Calculated results with some random noise added

Calculations on Sr substituting for Hf next to Sr substituting for Hf in HfO2 (space group Pca21) with approximate HSE06 yield a reaction energy gain for Sr_Hf(-1) + Sr_Hf(0) → Sr_Hf–Sr_Hf(-1) of 0.89 eV.
With approximate HSE06, we obtain for Si on Ga's site next to interstitial H in wurtzite GaN (space group P63mc) a binding energy of the pair in charge state 0 of 0.26 eV.
Calculations on Al on Zr's site next to Ga on Zr's site in monoclinic ZrO2 (space group P21/c) with approximate HSE06 yield a Fermi-level-dependent binding energy at mid-gap of 0.14 eV.
Calculations on substitutional Ca on the Ga site and Al substituting for Ga side by side in monoclinic Ga2O3 with approximate HSE06 yield a charge-neutral pair binding energy of -0.03 eV.
Calculations on the B_Si-Si_i complex in silicon with approximate HSE06 yield a binding energy (positive if they attract) (B_Si(-1) + Si_i(0) → B_Si–Si_i(-1)) of 0.59 eV.
Calculations on a complex of La replacing a Hf atom and La in place of one Zr atom in HfZrO4 (space group Pc) (an ordered alloy) with approximate HSE06 yield a binding energy with pair and constituents neutral of 1.12 eV.
With approximate HSE06, we obtain for a nearest-neighbor pair of a missing Si atom and a C atom occupying a Si site in α-quartz SiO2 (remark: C_Si–v_Si(-4) may not be converged; C_Si–v_Si can rearrange into a lower defect; some electrons of C_Si(-2) may be the host's own; the host may rearrange around C_Si(-2); v_Si(-4) may not be converged) a binding energy (Fermi level at the conduction band's bottom) of 0.6 eV.
Calculations on a vacancy of Zn next to a vacancy of Zn in crystalline InGaZnO4, with Ga and Zn ordered in rows with approximate HSE06 (remark: v_Zn–v_Zn can rearrange into a lower defect) yield a complex binding energy, v_Zn(-2) + v_Zn(-1) → v_Zn–v_Zn(-3) of 0.08 eV.
Calculations on the Ge_Al substitutional defect adjacent to Mg substituting for Al in sapphire (Al2O3) with approximate HSE06 (remark: some electrons of Ge_Al–Mg_Al(-3) may be the host's own) yield an energy gain upon Ge_Al(-2) + Mg_Al(-1) → Ge_Al–Mg_Al(-3) of -0.74 eV.
With approximate HSE06, we obtain for Ge on the Al site paired with an O_N substitution in wurtzite AlN (space group P63mc) a binding energy of the -2 complex of 1.4 eV.
Calculations on niobium substituting for titanium next to yttrium on the titanium site in anatase TiO2 with approximate HSE06 yield a E_B (neutral) of 2.61 eV.
Calculations on the 1NN complex of S at a site normally held by C with N substituting for C in C (space group Fd-3m) with approximate HSE06 (remark: N_C–S_C(-1) has rearranged away from the named sites) yield a binding energy at E_F = the conduction band's bottom of 2.86 eV.